NbO–InGaP$_{2}$ (110) interface / ML-r²SCAN / interfacial energy: -0.3 J m⁻²
1L PdS$_{2}$ contacted by ZrC (100) / ML-r²SCAN+rVV10 with HSE06 band edges (remark: this method failed a lab check) / n-SBH: 0.5 eV
NaS$_{2}$Sb (C2/c), La-on-Na substitution, at the chemical potential limit most favorable to the defect / ML-r²SCAN with HSE06 band edges (remark: further charges may be stable) / formation energy with the Fermi level at midgap: 1.1 eV
Fm-3m Th(111) on Fm-3m LaTe(100), fit 2 / ML-r²SCAN+rVV10 (remark: this method failed a lab check) / W$_{sep}$: 1.3 J m⁻²
amorphous Si75Y25 oxide / ML-HSE (remark: a learned potential made the glass) / predicted band gap including tail states: 5.9 eV
Br$_{4}$ORb$_{6}$ (R$\bar{3}$c) / ML-r²SCAN / predicted electronic band gap: 2.0 eV
Ba2Sr4GaNi2As3Au6 (P3m1) / ML-r²SCAN / shear elastic modulus: 25 GPa
Ta4Ga3IrPb (I4/mmm) / ML-r²SCAN / compression modulus: 104 GPa
Zr4Ir2As (Fd-3m), (111) surface / an ML model of the study of adsorption in HSE06+D4 (starting from r²SCAN's structures) / CO adsorption energy (HSE06+D4): -2.9 eV
Ni$_{6}$Rh$_{2}$Ti$_{3}$Y (R$\bar{3}$m) / ML-PBEsol+SOC / electrical resistivity at 300 K: 61 μΩ·cm
BaO$_{15}$V$_{10}$ (P$\bar{3}$m1), at 300 kelvin / ML-r²SCAN+U / isotopically pure lattice thermal conductivity: 8 W/mK
Mg$_{2}$MnSe$_{4}$Zn (P1) / ML-HSE / electronic contribution to the dielectric constant: 4.9
O$_{25}$S$_{6}$Sr$_{2}$Ta$_{2}$ (C2/m) / ML-HSE / electronic contribution to the dielectric constant: 2.6
Co$_{3}$Ga$_{2}$In (P6/mmm) / ML-r²SCAN / electrical resistivity at 300 K: 23 μΩ·cm
In$_{0.75}$Al$_{0.1875}$Ga$_{0.0625}$As$_{0.9375}$Sb$_{0.0625}$/Al$_{0.25}$Ga$_{0.75}$Sb, pseudomorphic on GaSb(110) / ML-HSE06+SOC (remark: this method failed a lab check) / band offset VBM(In$_{0.75}$Al$_{0.1875}$Ga$_{0.0625}$As$_{0.9375}$Sb$_{0.0625}$) − VBM(Al$_{0.25}$Ga$_{0.75}$Sb): -0.5 eV
Be$_{3}$Se$_{4}$Zn (P$\bar{4}$3m), Se vacancy defect, at the chemical potential limit most favorable to the defect / ML-r²SCAN+rVV10 with HSE06 band edges (remark: further charges may be stable) / formation energy with the Fermi level at midgap: 2.7 eV